At the ML-r2SCAN shifted to the HSE06 gap level, sodium beryllium vanadium oxide (NaBeVO4) (space group Pnma, orthorhombic) shows a νd of 27. At the ML-r2SCAN+U shifted to the HSE06 gap level, MgMn5O9F (space group P1, triclinic) shows a νd of 14. According to ML-r2SCAN+rVV10 shifted to the HSE06 gap, KTlTeCl6 (space group P312, trigonal) has a νd of 13. According to ML-r2SCAN+rVV10 shifted to the HSE06 gap, C13H16ClTiOCr (space group P1, triclinic) has a νd of 21. According to ML-r2SCAN+rVV10 shifted to the HSE06 gap, silver indium iodide (AgInI4) (space group I-4, tetragonal) has a νd of 11. According to ML-r2SCAN+rVV10 shifted to the HSE06 gap, rubidium calcium chloride (RbCa2Cl5) (space group Immm, orthorhombic) has a νd of 47. At the ML-r2SCAN+rVV10 shifted to the HSE06 gap level, Cs2PoCl6 (space group I4/m, tetragonal) shows a νd of 16. According to ML-r2SCAN shifted to the HSE06 gap, Rb3NaRe2O9 (space group P63/mmc) has a νd of 19. At the ML-r2SCAN shifted to the HSE06 gap+SOC level, Cs5Rb4Li6Bi5Cl30 (space group C222, orthorhombic) shows a νd of 14. According to ML-r2SCAN shifted to the HSE06 gap, K2PO4 (space group P21/c, monoclinic) has a νd of 72. At the ML-r2SCAN+U shifted to the HSE06 gap level, KRuGe2O7 (space group P4/mbm, tetragonal) shows a νd of 7. According to ML-r2SCAN+U shifted to the HSE06 gap, orthorhombic perovskite sodium magnesium fluoride has a νd of 118. According to ML-r2SCAN+rVV10 shifted to the HSE06 gap, C14H13CuN3OSe (space group P-1, triclinic) has a νd of 14. According to ML-r2SCAN+rVV10 shifted to the HSE06 gap, Ca9H6Sr3O9 (space group Cc, monoclinic) has a νd of 31. According to ML-r2SCAN shifted to the HSE06 gap, RbNaSO4 (space group P-1, triclinic) has a νd of 85. According to ML-r2SCAN+rVV10 shifted to the HSE06 gap, C9H27Ge4 (space group P2/m) has a νd of 33.